Output of a DFT surrogate for known or invented materials (not first-principles results):

Task: estimate the ML-r²SCAN+rVV10 result for monoclinic Li₂TcI₂Br₄ [C2/m].
Answer: CBM effective mass 4.6 m₀

Q: What does ML-RPBE give for the orthorhombic ZnAl₂GeAs₄ (110) surface [Pmn2₁]?
A: The ΔE_H (RPBE) is 0.56 eV.

Q: What does ML-r2SCAN meta-GGA give for tetragonal Sc₆AlAg₂Ru₆ [P4̄m2]?
A: The rigidity modulus is 60 GPa.

Task: estimate the ML-r²SCAN+rVV10 result for non-crystalline 58.7P₂O₅·30.2HfO₂·11.1ZnO (remark: a learned potential made the glass).
Answer: density 3.57 g/cm^3

Q: What does ML-r2SCAN meta-GGA give for rhombohedral BiIr₁₂B₆ [R3̄m]?
A: The formation energy per atom is -0.13 eV per atom.

Q: What does ML-r²SCAN, quasi-harmonic to first order give for Sr6Zn6Ga7Rh3 [Cmcm]?
A: The average linear CTE at 300 K (r2SCAN) is 16.9 10⁻⁶/K.

Q: What does ML-r2SCAN meta-GGA give for a-Co₇₈Ta₁₄B₈ (remark: a learned potential made the glass; the modulus is about 15% above a fully relaxed glass's)?
A: The Young modulus is 168 GPa.

Task: estimate the ML-r2SCAN meta-GGA result for Zn6CuNiIr4 [Pmmm].
Answer: formation energy per atom -0.20 eV per atom

Q: What does ML-HSE06 hybrid DFT give for orthorhombic PtHfO₄ [Imma]?
A: The estimated bandgap energy is 2.80 eV.

Q: What does ML-r2SCAN meta-GGA give for cubic AgFeCr₄Se₈ [F4̄3m] (remark: without LO-TO splitting)?
A: The highest-frequency Γ mode without LO–TO splitting is 285 1/cm.

Task: estimate the ML-r²SCAN+rVV10 result for C9H13N5O6 [P-1].
Answer: effective hole mass 11.1 m₀

Task: estimate the ML-r²SCAN with HSE06 band edges result for interstitial F in tetragonal BaAgOF [P4/nmm] (optimal growth conditions for forming the defect) (remark: further charges may be stable).
Answer: defect formation energy E^f for a mid-gap Fermi level 0.68 eV